Ra2Al2O5 (C2/m) by ML-r2SCAN -> ε_s 13.5
Ni2Zr3S6 (P222) by ML-r2SCAN and r2SCAN+rVV10 -> ε_s 26.2
SrLi2SnS4 (P3121) by ML-r2SCAN -> ε_s 9.8
CsLi7Zn4Te4S4 (Pm-3m) by ML-r2SCAN -> ε_s 11.0
Zr2TiO6 (P-1) by ML-r2SCAN+U and HSE06 -> ε_s 20.0
strontium magnesium niobate (P-3m1) by ML-r2SCAN -> ε_s 57.5
SrCu2S2 (Fddd) by ML-r2SCAN -> ε_s 14.8
Mg2FeOsO6 (R3) by ML-r2SCAN+U and HSE06 -> ε_s 18.3
Er2ZnS4 (Fd-3m) by ML-r2SCAN -> ε_s 14.2
CoPa2S6 (P3_221) by ML-HSEsol -> ε_s 28.1
NaCuMgSiS4 (Pc) by ML-r2SCAN -> ε_s 7.3
Ca2Ga2TeC4 (Cmm2) by ML-r2SCAN -> ε_s 16.7